These calculated values have been blurred a little, so none is exact.

Here the energy relative to the main interface site (in place of In, in the interior of In0.25Ga0.75N) for Cd_Ga or Cd_In at the In0.25Ga0.75N/GaN(0001) interface (sheet concentration of 2.85×10¹⁴ atoms/cm²) (remark: a nearly equal site gives another shift) is given by approximate hybrid DFT (HSE06) as about -0.04 eV.
At the approximate DFT (r2SCAN) level, the energy relative to the main interface site (in place of Ge, in the first atomic layer of Ge) for Ga substituting for Ge or Si at the interface of Ge grown on Si0.25Ge0.75(001) (sheet concentration of 1.59×10¹⁴ atoms/cm²) (remark: the alloy is an ordered stand-in) is about 0.00 eV.
Entry for Fe replacing Al, Ga or In at the interface of In0.5Al0.5P grown on (001) In0.5Ga0.5P (sheet concentration of 1.55×10¹⁴ atoms/cm²): approximate hybrid DFT (HSE06) energy relative to the main interface site (in place of Al, in the interior of In0.5Al0.5P) = about 0.0 eV.
[approximate DFT (r2SCAN)] The energy relative to the main interface site (in place of Ge, in the interior of Si0.5Ge0.5) for substitutional Pb on Ge or Si sites at the Si0.5Ge0.5/Si(001) interface (sheet concentration of 1.69×10¹⁴ atoms/cm²) (remark: the alloy is an ordered stand-in) is -0.03 eV.
Entry for substitutional Sn on Ge or Si sites at the Si0.75Ge0.25/Si(110) interface (sheet concentration of 1.19×10¹⁴ atoms/cm²) (remark: the alloy is an ordered stand-in): approximate DFT (r2SCAN) energy relative to the main interface site (in place of Ge, in the interior of Si0.75Ge0.25) = about 0.0 eV.
The approximate DFT (r2SCAN) prediction for the energy relative to the main interface site (in place of Si, in the third atomic layer of Si) of substitutional In on Ge or Si sites at the Si0.5Ge0.5/Si(110) interface (sheet concentration of 1.19×10¹⁴ atoms/cm²) (remark: the alloy is an ordered stand-in) is about 0.19 eV.
In the approximate DFT (r2SCAN) description of an interstitial copper impurity at the film-substrate interface of Si0.5Ge0.5 on Si(111) (sheet concentration of 1.95×10¹⁴ atoms/cm²) (remark: another sort of site lies lower; the alloy is an ordered stand-in), the energy relative to the main interface site (in place of Ge, in the interior of Si0.5Ge0.5) is about 0.01 eV.
What does approximate hybrid DFT (HSE06) give for the energy relative to the main interface site (in place of Ga, in the second atomic layer of In0.25Ga0.75N) of B_Ga or B_In at the In0.25Ga0.75N/GaN(0001) interface (sheet concentration of 2.85×10¹⁴ atoms/cm²)? about -0.03 eV.
What does approximate hybrid DFT (HSE06) give for the energy relative to the main interface site (in place of Ga, in the first atomic layer of GaAs) of Al_Ga or Al_In at the In0.25Ga0.75As/GaAs(001) interface (sheet concentration of 1.56×10¹⁴ atoms/cm²)? 0.07 eV.
Checked the approximate DFT (r2SCAN) energy relative to the main interface site (in place of Ga, in the interior of GaN) for B_Al or B_Ga at the AlN/GaN(0001) interface (sheet concentration of 2.85×10¹⁴ atoms/cm²) and got 0.0 eV.
As for Zn_Al or Zn_Ga at the Al0.25Ga0.75As/GaAs(001) interface (sheet concentration of 1.56×10¹⁴ atoms/cm²), the energy relative to the main interface site (in place of Ga, in the interior of GaAs) with approximate DFT (r2SCAN) comes out at 0.02 eV.
The approximate DFT (r2SCAN) data give the energy relative to the main interface site (in place of N, in the first atomic layer of Al0.25Ga0.75N) for interfacial N-site C in the Al0.25Ga0.75N/GaN(0001) heterostructure (sheet concentration of 2.85×10¹⁴ atoms/cm²) as about 0.1 eV.
